NiBi2 on Ge(111) by ML-r2SCAN with HSE06 band edges (remark: this method failed a lab check) -> n-type Schottky barrier height 0.64 eV
YGa on an AlN(101̄0) substrate by ML-r2SCAN with HSE06 band edges (remark: this method failed a lab check) -> n-type Schottky barrier height 2.43 eV
VCoSi on a 4H-SiC(0001̄) substrate by ML-r2SCAN with HSE06 band edges (remark: this method failed a lab check) -> n-type Schottky barrier height 1.45 eV
HfSn on an InAlP₂(110) substrate by ML-r2SCAN with HSE06 band edges (remark: this method failed a lab check) -> n-type Schottky barrier height 0.94 eV